Estimated by a model fitted to DFT

crystal; functional; remark; work of separation [J/m^2]
Au(110)/HfPdSn(100); ML-predicted r2SCAN+rVV10; this method failed a lab check: work of separation; 2.77
I-42d ZnSnAs2(100) on P4/nmm BaHfN2(001); ML-predicted r2SCAN+rVV10; -; 1.11
TiRu(110)/Ag(110); ML-predicted r2SCAN+rVV10; -; 2.67
Fd-3m SrPd2(111) on P63/mmc WSe2(0001); ML-predicted r2SCAN+rVV10; this method failed a lab check: work of separation; 0.99
Ag2F(10-10)/Ni2Ge(101); ML-predicted r2SCAN+rVV10; -; 1.7
Fm-3m NaF(100) on F-43m SiC(110); ML-predicted r2SCAN+rVV10; -; 0.88
YGe(001)/Pd2Si(10-10); ML-predicted r2SCAN+rVV10; -; 2.24
MgAu(100)/Bi(01-15); ML-predicted r2SCAN+rVV10; -; 1.21
Ag3Sn(001)/AuSn4(001); ML-predicted r2SCAN+rVV10; -; 1.09
I4/mmm TiAl3(001) on P4/mmm NbIr(110); ML-predicted r2SCAN+rVV10; -; 4.3
CrSBr(001)/As2Se3(010); ML-predicted r2SCAN+rVV10; -; 0.2
Fm-3m PbSe(100) on P4/nmm CaHCl(001); ML-predicted r2SCAN+rVV10; -; 0.22
Au(110)/ZnCr2O4(100); ML-predicted r2SCAN+rVV10; this method failed a lab check: work of separation; 1.38
Mg(0001)/Ba2Bi2O5(011); ML-predicted r2SCAN+rVV10; this method failed a lab check: work of separation; 0.77
CoPt(001)/YPt2(111); ML-predicted r2SCAN+rVV10; -; 3.95
VB2(10-11)/AuSn(10-10); ML-predicted r2SCAN+rVV10; -; 1.63
δ-NbN(100)/ZnRh2O4(100); ML-predicted r2SCAN+rVV10; this method failed a lab check: work of separation; 3.13
Fm-3m Rh2P(110) on P4/mcc NbTe4(110); ML-predicted r2SCAN+rVV10; -; 1.37
FeCo(110)/Y2BiO2(001); ML-predicted r2SCAN+rVV10; -; 2.75
Mg(0001)/InSb(111)A; ML-predicted r2SCAN+rVV10; this method failed a lab check: work of separation; 0.87
Pm-3n W(100) on F-43m NdPdBi(100); ML-predicted r2SCAN+rVV10; this method failed a lab check: work of separation; 3.21
P63/mmc Ta2AlC(0001) on P63/mmc Tc(10-11); ML-predicted r2SCAN+rVV10; -; 6.2
Ni3S2(10-11)/NbGe2(10-10); ML-predicted r2SCAN+rVV10; -; 2.04
ZnGeP2(110)/NbRuSb(110); ML-predicted r2SCAN+rVV10; -; 2.12